Q: What does ML-r²SCAN+rVV10 give for the (101) surface of Bi2MgO5 (P21/c)?
A: The ionization energy is 5.87 eV.